compound, space group, method, formation energy [eV/atom]
SrSc5Ag6, Cmmm, ML-r2SCAN, -0.2
Ca2In3VO9, Cmcm, ML-HSE06, -2.2